# Estimates from a network trained on simulations for materials that may not exist (not first-principles results)

According to ML-r2SCAN+rVV10, the (111) surface plane of monoclinic La₄SiGaTe₂ in P2/m, monoclinic has a work function of 3.44 eV.

According to ML-r²SCAN, a Mo₂N/Si (110) stack, with segregated In has an interface energy of 1.00 J/m².